BiNaGeS4 (P4/nnc), (100) facet, from the bulk band edges
functional: ML-HSE06
ionization potential (IP): 6.82 eV

AlMg2CuSe4 (I-42m), H at an interstitial site, defect formation energy minimized over growth conditions
functional: ML-r2SCAN with HSE06 band edges
remark: further charges may be stable
defect formation enthalpy with the Fermi energy at midgap: 1.82 eV

film of Fm-3m Al(111) on I41/a BaMoO4(101)
functional: ML-r2SCAN+rVV10 with HSE06 band edges
remark: this method failed a lab check
φ_Bn: 0.68 eV

AgTaO3/La0.5Y0.5ScO3 on Sr0.5Ca0.5TiO3(001)
functional: an ML model of a dielectric-dependent hybrid + SOC
remark: this method failed a lab check
VBO (AgTaO3 − La0.5Y0.5ScO3): 0.69 eV